Estimates from a network trained on simulations

Calculations on the Ba12US6O9(010) surface (C2/c, monoclinic) (from the bulk band edges) with ML-r2SCAN meta-GGA yield an E_vac − E_VBM of 3.4 eV. Calculations on the Rb3Co2F9(11-1) surface (C2, monoclinic) (from the bulk band edges) with ML-HSE06 hybrid DFT yield an E_vac − E_VBM of 8.3 eV. With ML-HSE06 hybrid DFT, we obtain for the AlF3(11-20) surface (R-3c, rhombohedral) (from the bulk band edges) an E_vac − E_VBM of 12.1 eV. With ML-HSE06 hybrid DFT, we obtain for the K2Nb3O5Cl7(100) surface (C2/c, monoclinic) (from the bulk band edges) an E_vac − E_VBM of 7.9 eV. Calculations on the NiRhF6(110) surface (Fm-3m, cubic) (from the bulk band edges) with ML-r2SCAN+U yield an E_vac − E_VBM of 8.6 eV. With ML-HSE06 hybrid DFT, we obtain for the FrLiO(112) surface (Pnma, orthorhombic) (from the bulk band edges) an E_vac − E_VBM of 3.5 eV. With ML-r2SCAN meta-GGA, we obtain for the ScGaO3(0001) surface (R-3, rhombohedral) (from the bulk band edges) an E_vac − E_VBM of 6.7 eV. With ML-r2SCAN meta-GGA, we obtain for the Cu2InYS4(100) surface (I-42m, tetragonal) (from the bulk band edges) an E_vac − E_VBM of 5.3 eV. Calculations on the (10-14) surface of Mn2CaB6O12 (R-3c) (from the bulk band edges) with ML-r2SCAN meta-GGA yield an E_vac − E_VBM of 5.9 eV. With ML-r2SCAN meta-GGA, we obtain for the (132) surface of ZnGa2SnN4 (I-4) (from the bulk band edges) an E_vac − E_VBM of 5.8 eV. Calculations on the Ca2NI(01-111) surface (R-3m, rhombohedral) (from the bulk band edges) with ML-HSE06 hybrid DFT yield an E_vac − E_VBM of 4.8 eV. With ML-r2SCAN+rVV10, we obtain for the Rb3Cd6BSb5As3(010) surface (Cm, monoclinic) (from the bulk band edges) an E_vac − E_VBM of 3.9 eV. With ML-r2SCAN meta-GGA, we obtain for the CsAlW2O8(010) surface (C2/c, monoclinic) (from the bulk band edges) an E_vac − E_VBM of 7.7 eV. Calculations on the (010) surface of Sr4Hf4As7PO32 (Cc) (from the bulk band edges) with ML-HSE06 hybrid DFT yield an E_vac − E_VBM of 8.2 eV. With ML-HSE06 hybrid DFT, we obtain for the La3BeAlS7(10-10) surface (P6_3, hexagonal) (from the bulk band edges) an E_vac − E_VBM of 5.8 eV. Calculations on the (001) surface of CaRhNbO5 (C2/c) (from the bulk band edges) with ML-HSE06 hybrid DFT yield an E_vac − E_VBM of 6.1 eV. Calculations on the Na2SiSe3(010) surface (Cmc2_1, orthorhombic) (from the bulk band edges) with ML-HSE06 hybrid DFT yield an E_vac − E_VBM of 5.5 eV. With ML-r2SCAN meta-GGA, we obtain for the BaZrSiO5(110) surface (C2/c, monoclinic) (from the bulk band edges) an E_vac − E_VBM of 6.7 eV. Calculations on the MnMoO4(010) surface (Cmcm, orthorhombic) (from the bulk band edges) with ML-r2SCAN+U yield an E_vac − E_VBM of 7.5 eV. Calculations on the Ba2CaGa6O12(10-110) surface (R-3c, rhombohedral) (from the bulk band edges) with ML-HSE06 hybrid DFT yield an E_vac − E_VBM of 7.3 eV. Calculations on the (100) surface of CsSO3F (P21/c) (from the bulk band edges) with ML-r2SCAN meta-GGA yield an E_vac − E_VBM of 7.2 eV. Calculations on the InCl3(10-10) surface (P-3c1, trigonal) (from the bulk band edges) with ML-HSE06 hybrid DFT yield an E_vac − E_VBM of 9.4 eV. Calculations on the (100) surface of YSe3 (C2) (from the bulk band edges) with ML-r2SCAN+rVV10 yield an E_vac − E_VBM of 5.6 eV. Calculations on the DyAgSe2(011) surface (P2_12_12_1, orthorhombic) (from the bulk band edges) with ML-HSE06 hybrid DFT (remark: 4f levels left out) yield an E_vac − E_VBM of 5.9 eV. With ML-r2SCAN+rVV10, we obtain for the Cs3NbTe2Se2(110) surface (P-43m, cubic) (from the bulk band edges) an E_vac − E_VBM of 4.2 eV. Calculations on the SrTiSiO5(100) surface (C2/c, monoclinic) (from the bulk band edges) with ML-r2SCAN meta-GGA yield an E_vac − E_VBM of 6.9 eV. Calculations on the RbNaThBr6(10-10) surface (P-31c, trigonal) (from the bulk band edges) with ML-HSE06 hybrid DFT yield an E_vac − E_VBM of 7.7 eV. With ML-HSE06 hybrid DFT, we obtain for the MgSc7InTeSe7S7(101) surface (Pnma, orthorhombic) (from the bulk band edges) an E_vac − E_VBM of 5.8 eV. Calculations on the (100) surface of CsHf2V3O12 (P213) (from the bulk band edges) with ML-HSE06 hybrid DFT yield an E_vac − E_VBM of 9.1 eV. Calculations on the CdBeSi2N4(110) surface (I-4, tetragonal) (from the bulk band edges) with ML-HSE06 hybrid DFT yield an E_vac − E_VBM of 6.6 eV. With ML-r2SCAN meta-GGA, we obtain for the (001) surface of Bi5Ru2O12 (C2/m) (from the bulk band edges) an E_vac − E_VBM of 4.8 eV. With ML-r2SCAN+rVV10, we obtain for the V2O5(110) surface (Fdd2, orthorhombic) (from the bulk band edges) an E_vac − E_VBM of 9.2 eV.